Estimated by a model fitted to DFT

Sr (111) coating on CaO (110)
functional: ML-predicted r2SCAN+rVV10
remark: this method failed a lab check: a work of adhesion's change between two substrates
separation work: 1.1 J m-2

hexagonal LaZn5 (0001) on a rhombohedral Sb2Te2Se (0001) substrate
functional: ML-predicted r2SCAN+rVV10
remark: this method failed a lab check: work of separation
ideal work of separation (W_sep): 1.11 J m-2